# Approximate values from a learned model for materials that may not exist (not first-principles results)

Sc4Pd3Nb [Pmm2], (001) surface plane / ML-r²SCAN / specific surface energy: 1.25 J/m2